| formula | symmetry | case | method | remark | result |
|---|---|---|---|---|---|
| LiCo₆Ge₆ (lithium cobalt germanide) | P6/mmm | - | ML-r2SCAN meta-GGA | - | shear modulus 103 GPa |
| CaCdTe₂ (calcium cadmium telluride) | F4̄3m | paired Te-on-Cd and Cd-on-Te antisites, charge: 0 | ML-r2SCAN meta-GGA | - | formation energy of a close antisite pair 3.38 eV |
| In₀.₁₈₇₅Al₀.₁₂₅Ga₀.₆₈₇₅As₀.₁₈₇₅P₀.₈₁₂₅/In₀.₀₆₂₅Ga₀.₉₃₇₅As₀.₆₈₇₅Sb₀.₃₁₂₅ heterojunction on a (001) GaP substrate | - | - | ML-HSE06+SOC | this method failed a lab check | valence band offset Ev(first layer) − Ev(second layer) -1.05 eV |
| Ni18GaO38 | R-3 | neutral O vacancy, O-rich | ML-r2SCAN meta-GGA | - | formation energy E_f 0.54 eV |